Machine-learning estimates, not calculations

formula; symmetry; case; method; result
HfZrO4; Pc; Ta on Hf's site next to Ti on Hf's site, an ordered alloy; ML-estimated HSE; association energy (isolated defects minus complex) for Ta_Hf[3-] + Ti_Hf[2-] ⇌ (Ta_Hf–Ti_Hf)[5-] -0.62 eV
monoclinic HfO₂; -; Hf-site vacancy neighboring Lu on the Hf site (V_Hf–Lu_Hf); ML-estimated HSE; association energy (isolated defects minus complex) for Lu_Hf[1-] + V_Hf[4-] ⇌ (Lu_Hf–V_Hf)[5-] -0.67 eV
cubic diamond (C); -; C self-interstitial neighboring an In substitutional (Cᵢ–In_C); ML-HSE; association energy (isolated defects minus complex) for In_C[1+] + Cᵢ[1+] ⇌ (In_C–Cᵢ)[2+] 4.07 eV
2H-S₂W; P6₃/mmc, hexagonal; Li interstitial neighboring a S-site vacancy (Liᵢ–V_S); estimated HSE; association energy (isolated defects minus complex) for V_S[1-] + Liᵢ[1+] ⇌ (V_S–Liᵢ)[0] 0.9 eV